These notes report only estimates from a machine-learned model of what the named methods would give, not calculations or measurements. Some random noise has been added.

Method: ML-r2SCAN; property: separation energy per unit area (after relaxation, impurity kept on the side that minimizes the energy); structure: the TiN(001)/Ti-ended aluminium diboride-type TiB2(0001) stack with B at 13.7 atoms per nm² between the layers (remark: not checked against measurements); value: 1.9 J/m².
For ZrO2(001) (baddeleyite structure) covered first with B at a coverage of 0.60 ML and then with Ni(111) (remark: not checked against measurements), the relaxed work of separation (cost per unit area of detaching the film, with the impurity on the more favourable face) expected from ML-r2SCAN is 1.8 J/m².
If you need the relaxed adhesion energy (work per area to split the interface, minimized over which surface keeps the impurity) for a layer of In(101) on a substrate of VSi-ended V3Si(001) (A15 structure) with B at 3.7 atoms per nm² sandwiched between them (remark: not checked against measurements), ML-r2SCAN gives about 1.7 J/m².
For Mo(110) in contact with bixbyite-type Sc2O3(110) across an interface containing a sheet density of 2.9e14 S atoms per cm² (remark: not checked against measurements), we find the ML-r2SCAN relaxed separation work (lower of the values for leaving the impurity on the film or on the substrate) to be 0.6 J/m².
